Machine-learning estimates, not calculations

Cmcm Hf3AlN(001) on P42/mnm TiO2(110) by ML-predicted r2SCAN+rVV10 (remark: this method failed a lab check: work of separation) -> work of separation 2.5 J/m²
Hf(10-10) on top of Cu2ZnGeS4(103) by ML-predicted r2SCAN+rVV10 (remark: this method failed a lab check: work of separation) -> work of separation 3.34 J/m²
Zr(10-11) on top of PtAs2(110) by ML-predicted r2SCAN+rVV10 (remark: this method failed a lab check: work of separation) -> work of separation 3.85 J/m²
NaBr(110) on top of PtP2(110) by ML-predicted r2SCAN+rVV10 -> work of separation 0.62 J/m²
Li(110) on BaO-ended BaTiO3(001) (cubic perovskite structure) by ML-predicted r2SCAN+rVV10 (remark: this method failed a lab check: a work of adhesion's change between two substrates) -> work of separation 0.52 J/m²
Ru(10-10) on top of Pd3Te2(110) by ML-predicted r2SCAN+rVV10 -> work of separation 3.2 J/m²
β-gallia-type Ga2O3(100)/Ni(111) interface by ML-predicted r2SCAN+rVV10 (remark: this method failed a lab check: a work of adhesion's change between two substrates) -> work of separation 1.25 J/m²
Co2MnSi(111) on top of Ca3GeO(110) by ML-predicted r2SCAN+rVV10 (remark: this method failed a lab check: work of separation) -> work of separation 2.36 J/m²
YPd3(111) on top of Zr(0001) by ML-predicted r2SCAN+rVV10 -> work of separation 3.64 J/m²
cubic CdSe(110) on top of MgF2(110) by ML-predicted r2SCAN+rVV10 -> work of separation 0.3 J/m²
Y2SiO5(001)/CoAl(110) interface by ML-predicted r2SCAN+rVV10 (remark: this method failed a lab check: a work of adhesion's change between two substrates) -> work of separation 1.13 J/m²
rhombohedral GeTe(11-20) on top of polar orthorhombic ZrO2(110) by ML-predicted r2SCAN+rVV10 -> work of separation 0.79 J/m²
NdGa2(10-12) on top of rhombohedral MoS2(0001) by ML-predicted r2SCAN+rVV10 (remark: this method failed a lab check: work of separation) -> work of separation 0.99 J/m²
Pt6Si5(001) on top of AgYTe2(100) by ML-predicted r2SCAN+rVV10 (remark: this method failed a lab check: work of separation) -> work of separation 1.33 J/m²
P63/mcm Zr5Si3(0001) on P-3m1 Nd2O2Se(0001) by ML-predicted r2SCAN+rVV10 (remark: this method failed a lab check: work of separation) -> work of separation 1.79 J/m²
ScB2(0001) on top of LaVO4(010) by ML-predicted r2SCAN+rVV10 (remark: this method failed a lab check: work of separation) -> work of separation 2.8 J/m²